Machine-learning estimates, not calculations

wurtzite GaN [P63mc], hafnium–fluorine complex (Hf_Ga–F_N) by ML-predicted HSE06 (remark: shallow levels aren't counted) => transition level (3+/+) above Ev 1.89 eV
baddeleyite-type HfO2, nitrogen–beryllium complex (N_O–Be_Hf) by ML-predicted HSE06 (remark: shallow levels aren't counted) => double donor level (2+/+) above Ev 2.07 eV
HfZrO4 [Pc], Li on Hf's site next to Ti on Hf's site, an ordered alloy by ML-estimated HSE06 (remark: shallow levels aren't counted) => transition level (-/3-) above Ev 1.62 eV
monoclinic Ga2O3, chlorine–arsenic complex (Cl_O–As_O) by estimated HSE06 (remark: shallow levels aren't counted) => transition level (6+/4+) above Ev 0.79 eV